compound; theory; remark; per-atom formation energy [eV atom⁻¹]
amorphous 52.2Y2O3–24.8Ta2O5–14.2TiO2–8.8HfO2 (mol%); ML-r2SCAN+rVV10; a learned potential made the glass; -3.61